Surrogate-model predictions

Compound, Case, Functional, Binding energy (positive if they attract) (Li_Hf(-1) + v_Hf(0) → Li_Hf–v_Hf(-1)) [eV]
monoclinic hafnium oxide, pair made of a Hf vacancy and substitutional Li on the Hf site, ML-estimated HSE06, 1.42